Calculated results with some random noise added

We ran approximate HSE on As on N's site next to interstitial Li in wurtzite GaN (P63mc) and found that its binding energy (positive if they attract) (As_N(+1) + Li_i(+1) → As_N–Li_i(+2)) is -0.29 eV.
When the La_Al-Cu_i complex in sapphire (aluminum(III) oxide) is calculated with approximate HSE (remark: La_Al–Cu_i(+2) is lower with its parts further apart), the binding energy (positive if they attract) (La_Al(0) + Cu_i(+2) → La_Al–Cu_i(+2)) is 0.67 eV.
When the Hf_Al-Mg_Al complex in AlN (aluminium nitride) is calculated with approximate HSE, the transition level above valence band (+1/0) is 0.07 eV.
We ran approximate HSE on diffusion of interstitial Sb in Cu2O (red copper oxide) (Pn-3m) (cuprite, +1 charge state) (remark: The lowest form's or the saddle's largest moves, in the smaller cell and then in HSE06, add up to over 0.8 Å, so HSE06's value is less sure; In HSE06, in the smaller cell, the end of a hop relaxed to below the form that HSE06's barrier counts from, so that barrier may be too low by about 0.2 eV) and found that its migration barrier (in all three dimensions) is 0.57 eV.
We ran approximate HSE on the B_Si-B_Si complex in 4H-carborundum (P6_3mc) and found that its transition level above valence band (-1/-2) is 0.98 eV.
When the Ga_Hf-W_Hf complex in HfZrO4 (hafnium zirconate) (Pc) (ordered alloy) is calculated with approximate HSE (remark: some electrons of Ga_Hf–W_Hf(-4) may be the host's own; a level of Ga_Hf–W_Hf may be missing), the transition level above valence band (-2/-4) is 5.17 eV.
We ran approximate HSE on the N_O-V_O complex in rutile tin(IV) oxide (P4_2/mnm) (remark: N_O–v_O(+6) may not be converged; the host may rearrange around N_O–v_O(+6)) and found that its transition level above valence band (+6/+2) is 0.01 eV.
We ran approximate HSE on the N_O-V_O complex in ferroelectric orthorhombic hafnium(IV) oxide (remark: a level of N_O–v_O may be missing) and found that its transition level above valence band (+1/0) is 3.58 eV.